{"formula": "Cs2Cu2Si8O19", "sg": "P21/m", "xc": "ML-r2SCAN meta-GGA", "bandgap (r2SCAN, SOC not included) [eV]": 2.26}
{"formula": "C9H15GeO", "sg": "P21, No. 4", "xc": "ML-r2SCAN meta-GGA", "bandgap (r2SCAN, SOC not included) [eV]": 3.71}
{"formula": "CsNa2SbO4", "sg": "I-42m", "xc": "ML-r2SCAN meta-GGA", "bandgap (r2SCAN, SOC not included) [eV]": 3.47}
{"formula": "C10H5Br4NS2", "sg": "P21, No. 4", "xc": "ML-r2SCAN meta-GGA", "bandgap (r2SCAN, SOC not included) [eV]": 2.79}
{"formula": "Sr3OTe2", "sg": "C2/c, No. 15", "xc": "ML-r2SCAN meta-GGA", "bandgap (r2SCAN, SOC not included) [eV]": 2.64}
{"formula": "K2CdI2F2", "sg": "I4/mmm", "xc": "ML-r2SCAN meta-GGA", "bandgap (r2SCAN, SOC not included) [eV]": 3.17}
{"formula": "Li18Cr2SO18", "sg": "R-3, No. 148", "xc": "ML-r2SCAN meta-GGA", "bandgap (r2SCAN, SOC not included) [eV]": 1.14}
{"formula": "Ge4S7F2", "sg": "C2", "xc": "ML-r2SCAN meta-GGA", "bandgap (r2SCAN, SOC not included) [eV]": 2.72}
{"formula": "MoCuO4", "sg": "I41md, No. 109", "xc": "ML-r2SCAN meta-GGA", "bandgap (r2SCAN, SOC not included) [eV]": 0.85}
{"formula": "Li2AsTe2", "sg": "P212121, No. 19", "xc": "ML-r2SCAN meta-GGA", "bandgap (r2SCAN, SOC not included) [eV]": 1.32}
{"formula": "Ac2H2OTe", "sg": "P-3m1, No. 164", "xc": "ML-r2SCAN meta-GGA", "bandgap (r2SCAN, SOC not included) [eV]": 2.46}
{"formula": "C10H10O3", "sg": "P-1, No. 2", "xc": "ML-r2SCAN meta-GGA", "bandgap (r2SCAN, SOC not included) [eV]": 2.96}
{"formula": "LaS3", "sg": "Cmcm, No. 63", "xc": "ML-r2SCAN meta-GGA", "bandgap (r2SCAN, SOC not included) [eV]": 0.94}
{"formula": "KNaI2O8", "sg": "I41/a", "xc": "ML-r2SCAN meta-GGA", "bandgap (r2SCAN, SOC not included) [eV]": 2.99}
{"formula": "Ba3Hf3Ag6I8Cl16", "sg": "Pca21, No. 29", "xc": "ML-r2SCAN meta-GGA", "bandgap (r2SCAN, SOC not included) [eV]": 2.49}
{"formula": "C16H13ClN2O2", "sg": "P-1, No. 2", "xc": "ML-r2SCAN meta-GGA", "bandgap (r2SCAN, SOC not included) [eV]": 2.76}
{"formula": "PaBrCl3", "sg": "C2/m", "xc": "ML-r2SCAN meta-GGA", "bandgap (r2SCAN, SOC not included) [eV]": 1.08}
{"formula": "BiScO4", "sg": "P2/c, No. 13", "xc": "ML-r2SCAN meta-GGA", "bandgap (r2SCAN, SOC not included) [eV]": 1.53}
{"formula": "C5H5Cl2Sb3", "sg": "Pbcn, No. 60", "xc": "ML-r2SCAN meta-GGA", "bandgap (r2SCAN, SOC not included) [eV]": 2.19}
{"formula": "SrMgS2", "sg": "P21, No. 4", "xc": "ML-r2SCAN meta-GGA", "bandgap (r2SCAN, SOC not included) [eV]": 3.41}
{"formula": "K6SrBr8", "sg": "R-3, No. 148", "xc": "ML-r2SCAN meta-GGA", "bandgap (r2SCAN, SOC not included) [eV]": 5.11}
{"formula": "SrPb2HgF8", "sg": "Pmmm, No. 47", "xc": "ML-r2SCAN meta-GGA", "bandgap (r2SCAN, SOC not included) [eV]": 2.94}
{"formula": "SrCaB2O5", "sg": "Pbca, No. 61", "xc": "ML-r2SCAN meta-GGA", "bandgap (r2SCAN, SOC not included) [eV]": 5.53}
{"formula": "Li4IrGeO6", "sg": "C2, No. 5", "xc": "ML-r2SCAN meta-GGA", "bandgap (r2SCAN, SOC not included) [eV]": 0.42}